# ML estimates (not first-principles results)

Task: estimate the ML-r2SCAN result for Ca2BiVO6 (#36).
Answer: static dielectric constant 12.2

Task: estimate the ML-HSEsol result for B3BiP4 (Pmn21).
Answer: static dielectric constant 14.9